- K2SeCl4 (I4/mmm): ML-r2SCAN+rVV10 hole mass 11.3 m_e